Estimates, from a fitted model

For each compound: ML-estimated transverse sound velocity [km/s]; ML-estimated formation enthalpy per atom [eV/atom]; ML-estimated bulk modulus [GPa]; ML-estimated point of fusion [K]; ML-estimated Debye temperature θ_D [kelvin]
Li$_{0.94}$Zn$_{0.06}$ 2.38 -0.01 14 445 301
ScV$_{2}$HO$_{6}$ 3.61 -2.7 100 1595 482
TiRhSb 2.68 -0.9 140 1792 332
Ba$_{0.92}$Ni$_{4}$Sb$_{5.88}$Sn$_{6.12}$ 2.42 -0.32 90 1069 266
Ca$_{2}$Cd$_{7}$Sn$_{3}$Sb$_{10}$ 1.75 -0.25 45 832 179
LiBiTe$_{2}$ 1.57 -0.54 30 1005 175
Mn$_{1.0282}$Ba$_{0.0428}$Cu$_{0.02}$Zn$_{0.009}$Se (space group No. 194) 2.07 -0.9 49 1512 237
LaNi$_{3.5}$S$_{1.5}$As$_{3}$ 2.65 -0.76 110 1472 321
Ho$_{3}$BO$_{6}$ 3.14 -3.7 160 2329 424
CdSnN$_{2}$ 2.82 0.06 130 1454 363
Rb$_{2}$Se$_{2}$ 1.47 -1.1 16 883 150
Zr$_{0.3}$Ti$_{0.7}$ 2.65 -0.03 100 1691 321
TmFeSb$_{3}$ 2.27 -0.48 80 1284 247
YNi$_{0.92}$Cu$_{0.08}$Sb 2.81 -1.0 90 1704 337
Cu$_{0.52}$Ag$_{0.48}$InTe$_{2}$ 1.68 -0.31 38 1014 176
MgMoFe 3.02 0.04 130 1440 387
SrCe$_{3}$Ag$_{5}$Mo$_{6}$ 1.98 0.03 100 1327 206
Ti$_{0.95}$B$_{1.97}$Mo$_{0.05}$ 7.5 -1.1 250 3402 1170
Zr$_{3}$B$_{4}$ (space group No. 71) 5.3 -1.0 200 2757 711
O$_{6}$RbReW 2.97 -2.0 120 1458 315
Tl$_{3}$Ag$_{2}$I$_{7}$ 1.04 -0.49 15 583 96.1
Ti$_{2}$AlC$_{0.43}$N$_{0.57}$ 5.4 -1.0 160 2344 734
TiAg$_{1.5}$Na$_{0.5}$O$_{3}$ (space group No. 15) 2.58 -2.0 120 1311 343
Ca2GeH2O5 3.08 -2.4 58 1319 419
Cu$_{0.64}$Ag$_{0.36}$InTe$_{2}$ 1.72 -0.31 39 1008 180
Ce2Ir2Al (space group Immm) 1.82 -0.9 110 1680 196
Na$_{2.11}$Eu$_{0.89}$CdSb$_{2}$ 1.85 -0.68 30 1057 192
Ba$_{0.92}$Ni$_{4}$Sb$_{3.94}$Sn$_{8.06}$ 2.31 -0.33 80 1038 261
Ru$_{2}$BS 3.28 -0.39 210 1633 403
Zr3SiC2 (space group P63/mmc) 4.55 -1.0 170 2755 595
AlSiSe3 2.17 -0.78 39 1067 229
InAs4Se8 1.59 -0.21 27 736 179